Machine-learning estimates:

crystal & symmetry & system & functional & remark & result \\
\hline
junction between Al$_{0.5625}$Ga$_{0.4375}$As$_{0.4375}$Sb$_{0.5625}$ and In$_{0.5}$Al$_{0.5}$As$_{0.8125}$P$_{0.1875}$, pseudomorphic on In$_{0.8125}$Al$_{0.1875}$As(001) & - & - & ML-HSE06 with spin–orbit coupling & this method failed a lab check & valence band discontinuity ΔE$_{v}$ (positive if higher in Al$_{0.5625}$Ga$_{0.4375}$As$_{0.4375}$Sb$_{0.5625}$) 0.4 eV \\
I4/mmm Ba4Sb2O(101) on Fm-3m KH(100) & - & - & ML-r²SCAN+rVV10 with HSE06 band edges & - & valence band discontinuity ΔE$_{v}$ (positive if higher in Ba$_{4}$Sb$_{2}$O) 2.5 eV \\
Cu2HgSiTe4 & I-42m & Cr on Cu's site & ML-hybrid DFT (HSE06) & further charges may be stable & ε(0/+) − E$_{v}$ 0.4 eV \\
Ge1 Ir1 V1 (10$\bar{1}$2) & No. 187 & - & ML-DFT (r2SCAN) & - & surface energy 1.8 J/m^2 \\
LiEr7Mn15TaO32 & P1 & - & ML-r²SCAN+U & - & heat of formation -2.7 eV per atom \\
Au1 Mg3 N1 (111) & No. 221 & - & ML-DFT (r2SCAN) & - & N adsorption energy (r2SCAN) -0.2 eV \\
Cr3 Ir2 Ni1 Rh6 (102) & No. 123 & - & ML-DFT (PBEsol) & - & work function Φ 4.8 eV \\
Fe4 Pd1 Pr2 & No. 62 & - & ML-DFT (PBEsol) & - & shear modulus G 31 GPa \\
C11H17NO3S & P-1 & - & ML-r²SCAN+rVV10 & - & shear modulus G 5 GPa \\
junction between Al$_{x}$Ga$_{1-x}$Sb (x = 0.125) and Al$_{0.375}$Ga$_{0.625}$As$_{0.3125}$P$_{0.6875}$, pseudomorphic on GaSb(001) & - & - & ML-HSE06 with spin–orbit coupling & this method failed a lab check & valence band discontinuity ΔE$_{v}$ (positive if higher in Al$_{0.125}$Ga$_{0.875}$Sb) 0.5 eV \\
amorphous Si87Y13 oxynitride with 29% N & - & - & ML-hybrid DFT (HSE06) & a learned potential made the glass & predicted bandgap energy with band tails included 4.6 eV \\
SmCAl2 & Cmcm & - & ML-DFT (r2SCAN) & 4f levels left out & predicted band gap 0.0 eV \\